formula  method  mass density [g/cm³]
a-Sb57Ga12Se25Te6  an ML model of a learned potential  5.69
a-Ga32Ge26S42  an ML model of a learned potential  3.83